# Output of a DFT surrogate for real and hypothetical materials

Task: estimate the ML-r²SCAN+rVV10 with HSE06 band edges result for Rb_{S} in Rb4Sb2S5 in Cm, monoclinic (in the growth that favours it most) (remark: further charges may be stable).
Answer: defect formation energy at mid-gap 1.83 eV

Task: estimate the ML-r²SCAN with HSE06 band edges result for F_{O} in KS2O3 in Cc, monoclinic (in the growth that favours it most) (remark: further charges may be stable).
Answer: defect formation energy at mid-gap 1.31 eV

Task: estimate the ML-r²SCAN+rVV10 with HSE06 band edges result for Al on Ge's site in Cu2ZnGeTe3S in Cm (in the growth that favours it most) (remark: further charges may be stable).
Answer: defect formation energy at mid-gap 0.50 eV

Q: What does ML-r²SCAN+rVV10 with HSE06 band edges give for Fe_{Zn} in ordered ZnTe0.5Se0.5 in R3m, rhombohedral (in the growth that favours it most) (remark: further charges may be stable)?
A: The defect formation energy at mid-gap is 0.38 eV.

Task: estimate the ML-r²SCAN with HSE06 band edges result for Se on Ca's site in CaSe in P63mc (in the growth that favours it most) (remark: further charges may be stable).
Answer: defect formation energy at mid-gap 1.64 eV

Task: estimate the ML-r²SCAN with HSE06 band edges result for Vac_{O} in VHf9Si3O27 in Fdd2, orthorhombic (in the growth that favours it most) (remark: further charges may be stable).
Answer: defect formation energy at mid-gap 0.36 eV

Q: What does an ML model of the study of a defect (r²SCAN, against HSE06's band edges) give for Fe_{i} in Ga2InScO6 in R3, rhombohedral (remark: further charges may be stable)?
A: The mid-gap defect formation energy in the most favourable chemical-potential limit is 0.64 eV.

Task: estimate the ML-r²SCAN with HSE06 band edges result for Tb on In's site in Cu2InAlS4 in I-42m (in the growth that favours it most) (remark: further charges may be stable).
Answer: defect formation energy at mid-gap 0.76 eV

Q: What does ML-r²SCAN with HSE06 band edges give for Cl_{O} in GeTa2O7 in Pnma, orthorhombic (in the growth that favours it most) (remark: further charges may be stable)?
A: The defect formation energy at mid-gap is 0.67 eV.

Task: estimate the ML-r²SCAN with HSE06 band edges result for Li on Mg's site in Sr2MgTeO6 in C2/m (in the growth that favours it most) (remark: further charges may be stable).
Answer: defect formation energy at mid-gap -0.29 eV

Q: What does ML-r²SCAN with HSE06 band edges give for As_{Sn} in Sn2Na3ClF6 in R-3c, rhombohedral (in the growth that favours it most) (remark: further charges may be stable)?
A: The defect formation energy at mid-gap is 1.35 eV.

Q: What does an ML model of the study of a defect (r²SCAN, against HSE06's band edges, with one trapped carrier's self-interaction removed) give for Pm_{Mg} in MgGeN2 in Pna21, orthorhombic (remark: further charges may be stable)?
A: The mid-gap defect formation energy in the most favourable chemical-potential limit is 1.54 eV.

Q: What does ML-r²SCAN with HSE06 band edges give for Al_{Si} in Ca6K2Si4O15 in P2/c, monoclinic (in the growth that favours it most) (remark: further charges may be stable)?
A: The defect formation energy at mid-gap is -0.36 eV.

Task: estimate the ML-r²SCAN with HSE06 band edges result for Sb_{i} in KSbS2 in C2/c, monoclinic (in the growth that favours it most) (remark: further charges may be stable).
Answer: defect formation energy at mid-gap 1.91 eV

Task: estimate the ML model of the study of a defect (r²SCAN, against HSE06's band edges) result for N_{O} in Ag4SO4Te in P213, cubic (remark: further charges may be stable).
Answer: mid-gap defect formation energy in the most favourable chemical-potential limit 3.41 eV

Task: estimate the ML model of the study of a defect (r²SCAN, against HSE06's band edges) result for Fe on Al's site in InAl3As4 in P-43m (remark: further charges may be stable).
Answer: mid-gap defect formation energy in the most favourable chemical-potential limit 1.00 eV

Task: estimate the ML-r²SCAN with HSE06 band edges result for Sc_{Ti} in Ti3Mg2O8 in P63mc, hexagonal (in the growth that favours it most) (remark: further charges may be stable).
Answer: defect formation energy at mid-gap 0.87 eV

Q: What does ML-r²SCAN+rVV10 with HSE06 band edges give for La_{Ba} in Bi2BaO4 in C2/m, monoclinic (in the growth that favours it most) (remark: further charges may be stable)?
A: The defect formation energy at mid-gap is -0.52 eV.

Q: What does ML-r²SCAN+rVV10 with HSE06 band edges give for Rb_{Se} in InSbSe in Cm, monoclinic (in the growth that favours it most) (remark: further charges may be stable)?
A: The defect formation energy at mid-gap is 2.24 eV.

Q: What does ML-r²SCAN with HSE06 band edges give for Ba vacancy in Ba2LaTaO6 in P21/c (in the growth that favours it most) (remark: further charges may be stable)?
A: The defect formation energy at mid-gap is 0.19 eV.

Q: What does ML-r²SCAN with HSE06 band edges give for Ca_{i} in CaB2Se4 in P21/c, monoclinic (in the growth that favours it most) (remark: further charges may be stable)?
A: The defect formation energy at mid-gap is 4.34 eV.

Task: estimate the ML-r²SCAN with HSE06 band edges result for V_{Ag} in GaAgSeS in I212121, orthorhombic (in the growth that favours it most) (remark: further charges may be stable).
Answer: defect formation energy at mid-gap 0.07 eV

Q: What does ML-r²SCAN with HSE06 band edges give for Mg_{Li} in Mo3InLiO8 in P3m1, trigonal (in the growth that favours it most) (remark: further charges may be stable)?
A: The defect formation energy at mid-gap is 0.08 eV.

Task: estimate the ML-r²SCAN+rVV10 with HSE06 band edges result for V_{Mg} in GaMgLiSe3 in Cm, monoclinic (in the growth that favours it most) (remark: further charges may be stable).
Answer: defect formation energy at mid-gap 1.50 eV

Q: What does an ML model of the study of a defect (r²SCAN, against HSE06's band edges) give for interstitial Br in SnC in P63mc (remark: further charges may be stable)?
A: The mid-gap defect formation energy in the most favourable chemical-potential limit is 6.55 eV.

Q: What does ML-r²SCAN with HSE06 band edges give for Hf vacancy in Cu2CdHfS4 in I-4 (in the growth that favours it most) (remark: further charges may be stable)?
A: The defect formation energy at mid-gap is 1.93 eV.

Task: estimate the ML-r²SCAN+rVV10 with HSE06 band edges result for Br_{Se} in YPSe3S in P-1, triclinic (in the growth that favours it most) (remark: further charges may be stable).
Answer: defect formation energy at mid-gap 1.12 eV

Q: What does an ML model of the study of a defect (r²SCAN, against HSE06's band edges) give for Mo_{Cu} in GaIn2Cu3Se6 in C2, monoclinic (remark: further charges may be stable)?
A: The mid-gap defect formation energy in the most favourable chemical-potential limit is 2.65 eV.

Task: estimate the ML-r²SCAN with HSE06 band edges result for H_{i} in Li4GeO4 in Cmcm, orthorhombic (in the growth that favours it most) (remark: further charges may be stable).
Answer: defect formation energy at mid-gap 1.22 eV

Q: What does ML-r²SCAN with HSE06 band edges give for Li_{Nb} in AlNb4La3O16 in I-42d, tetragonal (in the growth that favours it most) (remark: further charges may be stable)?
A: The defect formation energy at mid-gap is 2.54 eV.

Q: What does ML-r²SCAN with HSE06 band edges give for Be_{Al} in AlN in P63mc, hexagonal (in the growth that favours it most) (remark: further charges may be stable)?
A: The defect formation energy at mid-gap is 1.05 eV.

Task: estimate the ML-r²SCAN with HSE06 band edges result for In_{Sn} in Sn2Ba in Pnma, orthorhombic (in the growth that favours it most) (remark: further charges may be stable).
Answer: defect formation energy at mid-gap 0.40 eV